Surrogate-model predictions for possibly hypothetical materials

Within ML-r²SCAN+rVV10 with HSE06 band edges, cubic CeO2(111)/tetragonal MgF2(100) is found to have a valence band offset of CeO2 with respect to MgF2 of 3.21 eV.

Within ML-r²SCAN, amorphous Zr0.74W0.26 (remark: a learned potential made the glass) is found to have a density of 9.01 g/cm3.

Within ML-r²SCAN+rVV10, the RbLiPbCl6 (0001) surface in P312 is found to have a surface energy of 0.18 J/m2.

the In(101)/β-silicon nitride-type Si3N4(10−10) interface was studied in ML-r²SCAN+rVV10 with HSE06 band edges, where its n-type SBH equals 3.40 eV.

Within ML-r²SCAN, AgTaO2F2 in P21/m is found to have an electron effective mass of 1.00 mₑ.

Within ML-r²SCAN, NdMg5Bi4 in P-3m1 (remark: 4f levels left out) is found to have a predicted E_gap of 0.00 eV.

K3Cd2Br7 in I4/mmm was studied in ML-r²SCAN, where its effective mass of a hole (m*h) equals 1.75 mₑ.

Within ML-r²SCAN, amorphous Se0.57Nb0.22Ga0.21 (remark: a learned potential made the glass) is found to have a low-frequency dielectric constant of 15.2.

Within ML-r²SCAN and r²SCAN+rVV10, NiAs-type BeSe is found to have a high-frequency dielectric constant ε∞ of 9.3.

Within ML-r²SCAN, the MgBeGe2As4 (001) surface in I-4 is found to have a surface energy of 0.81 J/m2.

Within ML-r²SCAN, ScBe2 in P6/mmm is found to have a bulk modulus of 89 GPa.

Within ML-r²SCAN+rVV10 with HSE06 band edges, post-perovskite CaPtO3(010)/rhombohedral Bi2Te2Se(0001) is found to have a valence band offset of CaPtO3 with respect to Bi2Te2Se of -0.04 eV.